Surrogate-model predictions for possibly hypothetical materials (not first-principles results).

We ran ML-r²SCAN+rVV10 on ZrN (100)/Si2CN4 (100) and found that its shortest interfacial contact distance is 2.0 Å. We ran ML-r²SCAN+rVV10 on PtCoO2 (01-12)/cubic GaN (100) and found that its shortest interfacial contact distance is 1.8 Å. When PbI2 (0001)/BaZrN2 (001) is calculated with ML-r²SCAN+rVV10, the shortest interfacial contact distance is 3.6 Å. We ran ML-r²SCAN+rVV10 on rhombohedral Ga2O3 (01-12)/HfSiO4 (101) and found that its shortest interfacial contact distance is 2.0 Å.